Machine-learning estimates, not calculations

formula; system; method; result
baddeleyite-type HfO2; substitutional Ca on the Hf site and Re occupying one Hf site on neighbouring sites; ML-estimated HSE06; defect-pair binding energy for Ca_Hf(-2) + Re_Hf(-2) → Ca_Hf–Re_Hf(-4) -0.8 eV
sapphire (Al2O3); substitutional Be on the Al site paired with Cl at a site normally held by O at nearest-neighbour distance; ML-estimated HSE06; neutral binding energy 8.47 eV
wurtzite AlN; B occupying one Al site as a nearest neighbour of Sb occupying one Al site; estimated HSE06; binding energy (positive if they attract) (B_Al(0) + Sb_Al(0) → B_Al–Sb_Al(0)) 0.71 eV
silicon; B on Si's site next to interstitial N; surrogate HSE06; pair binding energy for a Fermi level at mid-gap 1.16 eV
hexagonal GaN; Sr_Ga substitutional defect immediately neighbouring the Ni_Ga substitutional defect; surrogate HSE06; fixed-charge binding energy for Ni_Ga(0) + Sr_Ga(+1) → Ni_Ga–Sr_Ga(+1) 0.82 eV